Estimated by a model fitted to DFT

According to ML-predicted r2SCAN+rVV10, a film of Co2MnAl(100) on gold(III) oxide (110) (remark: this method failed a lab check: work of separation) has a work of separation of 5.06 J/m².
At the ML-predicted r2SCAN+rVV10 level, the interface between aluminum(111) and tungsten trioxide (010) (remark: this method failed a lab check: a work of adhesion's change between two substrates) shows a work of separation of 1.63 J/m².
At the ML-predicted r2SCAN+rVV10 level, a film of fcc cobalt(110) on osmium(10-11) shows a work of separation of 5.32 J/m².
At the ML-predicted r2SCAN+rVV10 level, a film of HfSiS(001) on bcc tungsten(100) shows a work of separation of 2.53 J/m².
At the ML-predicted r2SCAN+rVV10 level, P-6m2 LiPd(0001) on Immm K2PtS2(001) (remark: this method failed a lab check: work of separation) shows a work of separation of 0.51 J/m².
At the ML-predicted r2SCAN+rVV10 level, Im-3m Fe(110) on Fm-3m ScSb(100) shows a work of separation of 2.37 J/m².
According to ML-predicted r2SCAN+rVV10, a film of molybdenum monocarbide (11-20) on ZnO2H2(001) (remark: this method failed a lab check: work of separation) has a work of separation of 1.87 J/m².
At the ML-predicted r2SCAN+rVV10 level, the interface between rhodium(001) and ceria(111) (remark: this method failed a lab check: a work of adhesion's change between two substrates) shows a work of separation of 1.91 J/m².
According to ML-predicted r2SCAN+rVV10, Pnnm PtGe2(110) on P4/nmm Bi2OS2(001) (remark: this method failed a lab check: work of separation) has a work of separation of 0.42 J/m².
According to ML-predicted r2SCAN+rVV10, R-3m RbTbSe2(10-14) on R3m RbIO3(11-20) has a work of separation of 0.48 J/m².
At the ML-predicted r2SCAN+rVV10 level, a film of potassium(110) on rubidium iodide (100) (remark: this method failed a lab check: work of separation) shows a work of separation of 0.18 J/m².
According to ML-predicted r2SCAN+rVV10, a film of beryllium(0001) on YGa2(0001) has a work of separation of 2.76 J/m².